Machine-learning estimates for real and hypothetical materials

Compound, Space group, Functional, "v_F,rms [×10⁵ m/s]"
trigonal Ag₂Rh₃Ga, P-3m1, ML-r2SCAN, 4.82
orthorhombic AuCuLa₂, Pmn2₁, ML-r2SCAN, 3.26
triclinic ScMgBi₂O₆, P-1, ML-r2SCAN+U, 1.89
cubic Sr₄CrBi, F-43m, ML-r2SCAN, 2.86
Ca2Rh2Zn3, C2/m, ML-r2SCAN, 5.39
cubic In₃Rh₄Nb, Im-3m, ML-r2SCAN, 3.29
rhombohedral Al₃Zn₄Ag, R-3m, ML-r2SCAN, 12.4
rhombohedral NiZr₃Ca₂P₆, R-3m, ML-r2SCAN, 4.67
orthorhombic CuLi₂Y, Immm, ML-r2SCAN, 5.00
CsLaPt2, P-6m2, ML-r2SCAN, 3.67
monoclinic Au₂GaGdTb, Pm, ML-r2SCAN, 3.89
hexagonal GaCrMoN, P-6m2, ML-r2SCAN, 2.71
cubic TiRu₂V, Fm-3m, ML-r2SCAN, 3.48
CsFe4S8, P1, ML-r2SCAN+rVV10, 1.25
orthorhombic Ni₂YGe, Pmmn, ML-r2SCAN, 4.39
monoclinic W₂As₃, C2/m, ML-r2SCAN, 3.32
monoclinic Al₄LaSi₃, P2₁/c, ML-r2SCAN, 5.17
rhombohedral ZnNi₈Sc₃, R3m, ML-r2SCAN, 2.60
rhombohedral In₂Ni₂Mg₂Sr, R-3m, ML-r2SCAN, 5.26
tetragonal Ba₆Ca₂Mg₆Sn₃Te₃Au₃, P4mm, ML-r2SCAN, 4.58
hexagonal MoVCTi, P-6m2, ML-r2SCAN, 3.48
monoclinic Mg₃Ga₂Sc₂, C2/m, ML-r2SCAN, 4.47
tetragonal Y₄AsS₄, I4/m, ML-r2SCAN, 6.30
orthorhombic FeSnPt₂, Cmcm, ML-r2SCAN, 5.97